Formula	Space group	Method	ΔEf [eV per atom]
IrTcTiSc	Cm	ML-r2SCAN meta-GGA	-0.75